Surrogate-model predictions

Sn on Al's site next to Sn on Al's site in alpha-Al2O3 (space group R-3c) was studied in ML-estimated HSE06 (remark: shallow levels aren't counted), where its (0/-2) level measured from the valence band maximum equals 6.24 eV.
Within ML-estimated HSE06, N replacing a C atom next to Sb on the Si site in 4H-SiC (remark: shallow levels aren't counted) is found to have a transition level above valence band (+1/0) of 2.18 eV.
A Ga_i interstitial beside a fluorine atom at an interstitial site in wurtzite GaN was studied in surrogate HSE06 (remark: shallow levels aren't counted), where its +2/0 thermodynamic level (from VBM) equals 2.57 eV.
Substitutional As on the O sublattice paired with Mg in place of one Hf atom in monoclinic HfO2 (space group P21/c) was studied in ML-predicted HSE06 (remark: shallow levels aren't counted), where its ε(+5/+3) − E_V equals 1.12 eV.
A nearest-neighbor pair of a Cr atom at an interstitial site and substitutional Si on the O sublattice in rutile TiO2 (space group P42/mnm) was studied in estimated HSE06 (remark: shallow levels aren't counted), where its thermodynamic 0/-1 level above the valence band equals 3.13 eV.
Within ML-HSE06, germanium in place of one indium atom next to potassium substituting for indium in bixbyite In2O3 (remark: shallow levels aren't counted) is found to have a thermodynamic charge transition level (+2/+1) from the valence band of 0.2 eV.
Ba on Zr's site next to Na on Hf's site in HfZrO4 (space group Pc) (an ordered alloy) was studied in estimated HSE06 (remark: shallow levels aren't counted), where its transition level above valence band (+1/0) equals 0.72 eV.
Within surrogate HSE06, Mo at a site normally held by Ga and an interstitial O atom on neighbouring sites in β-Ga2O3 (remark: shallow levels aren't counted) is found to have a location of ε(+2/+1) above the valence band edge of 1.36 eV.